Predictions of a model fitted to DFT for real and hypothetical materials (not simulated directly):

With ML-r²SCAN+rVV10, we obtain for Ba$_2$F$_2$PdSe$_2$ in Cmcm, orthorhombic a predicted band gap of 0.13 eV.

With an ML model of a learned potential, we obtain for amorphous Sb oxynitride with 20% N a density of 5.02 g/cm³.

With ML-r²SCAN+rVV10 with HSE06 band edges, we obtain for Immm V3B4(001) on Pa-3 PtP2(100) (remark: this method failed a lab check) an electron barrier of 1.06 eV.

With ML-r²SCAN, we obtain for the (010) facet of CrHfNb$_4$Ti$_2$ in C2/m, monoclinic a work function of 4.44 eV.

Calculations on Ag$_2$O$_2$Sr in I4$_1$/amd, tetragonal with ML-r²SCAN+rVV10 yield a bulk modulus of 82 GPa.

With an ML model of a dielectric-dependent hybrid + spin-orbit coupling, we obtain for the PbGe$_{0.25}$Hf$_{0.75}$O$_3$/NaNb$_{0.25}$Ta$_{0.75}$O$_3$ heterojunction, strained to NaTa$_{0.75}$Nb$_{0.25}$O$_3$ (001) (remark: this method failed a lab check) a hole barrier from the first layer into the second of 1.13 eV.

Calculations on glassy Si$_{27}$Te$_{42}$Se$_{31}$ with ML-r²SCAN with HSE06's shift (remark: a learned potential made the glass; this method failed a lab check) yield a predicted Tauc gap of 1.30 eV.

Calculations on Nb$_3$Te(110) (Pm-3n)/Pm(0001) (P6$_3$/mmc) with ML-r²SCAN+rVV10 (remark: this method failed a lab check) yield a work of separation of 2.97 J/m².

With ML-r²SCAN+rVV10, we obtain for Li8TiSi3O12 in Cc a bulk modulus of 83 GPa.

With ML-r²SCAN, we obtain for potassium in silver at 650 K a free energy of segregation to grain boundaries of -0.81 eV.

With ML-HSE06, we obtain for N$_{\mathrm{S}}$ in zirconium trisulfide (ZrS$_3$) in P2$_1$/m, monoclinic (remark: further charges may be stable) a transition level above valence band (0/-1) of 1.23 eV.

Calculations on CuAu(101) deposited on TiSi-terminated Ti$_5$Si$_3$(10−11) with ML-r²SCAN+rVV10 (remark: this method failed a lab check) yield a work of separation of 2.99 J/m².

Calculations on the (301) facet of GeW$_2$ in I4/mmm, tetragonal with ML-r²SCAN yield a surface energy of 2.11 J/m2.

With ML-r²SCAN+rVV10 with HSE06 band edges, we obtain for MgAl$_2$C$_2$(10-11) (P-3m1) covered by WSi$_2$(001) (I4/mmm) (remark: this method failed a lab check) an electron barrier of 1.54 eV.

With ML-PBEsol + spin-orbit coupling, we obtain for HfZn$_2$ in Cmcm, orthorhombic a phonon-limited resistivity at 300 K of 32.3 μΩ cm.

With ML-r²SCAN, we obtain for a neutral Au vacancy in LuAuGe in P63mc (Au-rich) a defect formation energy of 1.15 eV.

Calculations on CrMn$_3$Sc$_2$ in P6$_3$/mmc, hexagonal with ML-r²SCAN yield a plasma frequency of 1.88 eV.

With ML-r²SCAN+rVV10, we obtain for amorphous Hf59Al41 oxynitride with 41% N (remark: a learned potential made the glass) a formation energy of -2.68 eV/atom.

With ML-HSE06, we obtain for C on Bi's site in Cs4CdBi2 in R-3m (remark: further charges may be stable) a transition level above valence band (+1/0) of 0.54 eV.

Calculations on the (010) facet of AlBa$_2$LaTe$_5$ in Cmc2$_1$, orthorhombic (from the bulk band edges) with ML-HSE06 yield an ionization energy of 5.86 eV.

Calculations on CaGa$_2$O$_8$Zr$_2$ in P4/mmm, tetragonal with ML-HSE06 with spin-orbit coupling where it matters, over all directions yield a mean electron mass of 0.49 m_e.

With ML-r²SCAN, we obtain for the (001) facet of Ge$_2$Pd$_2$Pt$_4$ThU in P4/nmm, tetragonal a surface energy of 1.25 J/m2.

Calculations on glassy 60HfO$_2$-21SiO$_2$-19SrO (mol%) with ML-r²SCAN+rVV10 (remark: a learned potential made the glass) yield a Young's modulus of 103 GPa.

With ML-r²SCAN+rVV10, we obtain for ML GeSe/TiTe$_2$ a unrelaxed work of separation of 0.33 J/m².